Machine-learning estimates for possibly hypothetical materials

[ML-r2SCAN+rVV10 with HSE06 band edges] monolayer SnSe on PdTe2 (remark: this method failed a lab check): electron barrier = 1.09 eV
[ML-r2SCAN+rVV10 with HSE06 band edges] single-layer Sb₂Te₃ contacted by HfTe₂ (remark: this method failed a lab check): electron barrier = 0.36 eV
[ML-r2SCAN+rVV10 with HSE06 band edges] single-layer PtS₂ contacted by ZrSiTe (remark: this method failed a lab check): electron barrier = 0.83 eV
[ML-r2SCAN+rVV10 with HSE06 band edges] single-layer MoSSe (S side down) contacted by ZrSiTe (remark: this method failed a lab check): electron barrier = 0.63 eV
[ML-r2SCAN+rVV10 with HSE06 band edges] single-layer ZrNCl contacted by Ag(100) (remark: this method failed a lab check): electron barrier = 0.11 eV
[ML-r2SCAN+rVV10 with HSE06 band edges] single-layer ZrSe₂ contacted by TiS₂ (remark: this method failed a lab check): electron barrier = 0.88 eV
[ML-r2SCAN+rVV10 with HSE06 band edges] single-layer PdS₂ contacted by Fe(110) (remark: this method failed a lab check): electron barrier = 0.92 eV
[ML-r2SCAN+rVV10 with HSE06 band edges] single-layer SnSe₂ contacted by PdTe₂ (remark: this method failed a lab check): electron barrier = 0.17 eV
[ML-r2SCAN+rVV10 with HSE06 band edges] single-layer PtTe₂ contacted by ZrSiTe (remark: this method failed a lab check): electron barrier = 0.95 eV
[ML-r2SCAN+rVV10 with HSE06 band edges] single-layer WSe₂ contacted by Au(110) (remark: this method failed a lab check): electron barrier = 0.72 eV
[ML-r2SCAN+rVV10 with HSE06 band edges] single-layer GaS contacted by CuZn(110) (remark: this method failed a lab check): electron barrier = 0.87 eV
[ML-r2SCAN+rVV10 with HSE06 band edges] single-layer GaSe contacted by ZrSiS (remark: this method failed a lab check): electron barrier = 1.49 eV